Neural-network predictions for known or invented materials (not first-principles results):

Q: What does ML-DFT-r2SCAN give for monoclinic SrLaCrPtO6 (Cc)?
A: The bulk modulus is 179 GPa.